At the ML-r2SCAN meta-GGA level, ZrSb3 [Im-3] shows a bulk modulus K of 68 GPa.

According to ML-r2SCAN meta-GGA, Mg3Ir2In2 [R-3m] has a bulk modulus K of 97 GPa.

According to ML-r2SCAN meta-GGA, Ir3CaO6 [Cmmm] has a bulk modulus K of 219 GPa.

At the ML-r2SCAN meta-GGA level, Ti4PbC3 [P63/mmc] shows a bulk modulus K of 175 GPa.